Estimates, from a fitted model

ML-estimated band gap [eV]
EuSe0.01Te0.99: 2.2
Cd2TiTeO6: 3.5
Sb3Te2Au: 0.46
Eu0.96Ce0.04Te: 2.1
Ba2IrO6Zr: 1.0
Ca2CdN2: 1.5
Be0.3Cu0.7SO4: 3.2
BeSe0.9S0.1: 3.9